Surrogate-model predictions

crystal  functional  remark  result
P213 PtAl(111) on P63/mmc Tm(0001)  surrogate r2SCAN+rVV10  -  ideal work of separation (W_sep) 4.1 J m-2
CrO2(100) (P42/mnm)/Co2Si(100) (Pnma)  surrogate r2SCAN+rVV10  -  ideal work of separation (W_sep) 2.3 J m-2
ZrRu(110) (Pm-3m)/TlBiTe2(0001) (R-3m)  surrogate r2SCAN+rVV10  this method failed a lab check: work of separation  ideal work of separation (W_sep) 1.6 J m-2
CaO(100) (Fm-3m)/SiS2(010) (Ibam)  surrogate r2SCAN+rVV10  -  ideal work of separation (W_sep) 0.2 J m-2
Mg(0001) on ZnF2(110) (rutile structure)  surrogate r2SCAN+rVV10  this method failed a lab check: a work of adhesion's change between two substrates  separation work 1.2 J m-2
MoSe2(0001) (P63/mmc)/LaSF(001) (P4/nmm)  surrogate r2SCAN+rVV10  -  ideal work of separation (W_sep) 0.3 J m-2
SrGa4(101) (I4/mmm)/SrN6(011) (Fddd)  surrogate r2SCAN+rVV10  this method failed a lab check: work of separation  ideal work of separation (W_sep) 0.7 J m-2
In(001) (I4/mmm)/TiRu(100) (Pm-3m)  surrogate r2SCAN+rVV10  -  ideal work of separation (W_sep) 3.1 J m-2